crystal; functional; remark; predicted Eg (with band tails) [eV]
amorphous As80Ta20 oxynitride with 14% N; ML-r2SCAN meta-GGA; a learned potential made the glass; 2.7
amorphous Si52Al48 oxynitride with 8% N; ML-r2SCAN meta-GGA; a learned potential made the glass; 3.9